SrYSiH in P3m1 by ML-r2SCAN + SOC => spin splitting of the conduction band 0.2 meV
K2HfTeO6 in R3 by ML-r2SCAN + SOC => spin splitting of the conduction band 0.0 meV
barium copper bismuth sulfide (Ba3CuBiS5) in Pnma by ML-r2SCAN + SOC => spin splitting of the conduction band 0.0 meV
Sb7H8O4F in P2_1 by ML-r2SCAN + SOC => spin splitting of the conduction band 15.3 meV
TaNbRh2O8 in R-3m by ML-r2SCAN + SOC => spin splitting of the conduction band 0.0 meV
Mg4OH6 in P42/nmc by ML-r2SCAN + SOC => spin splitting of the conduction band 0.0 meV
C18H20As4 in P-1 by ML-r2SCAN + SOC => spin splitting of the conduction band 0.0 meV
cadmium niobium oxide (CdNbO3) in P-1 by ML-r2SCAN + SOC => spin splitting of the conduction band 0.0 meV
KGeN in P6_3mc by ML-r2SCAN + SOC => spin splitting of the conduction band 0.0 meV
rubidium thorium iodide (Rb2ThI6) in P-31m by ML-r2SCAN + SOC => spin splitting of the conduction band 0.0 meV
K2Cr2NpS6 in C2/m by ML-r2SCAN + SOC => spin splitting of the conduction band 0.0 meV
SbAs2PSe4F12 in C2/m by ML-r2SCAN + SOC => spin splitting of the conduction band 0.0 meV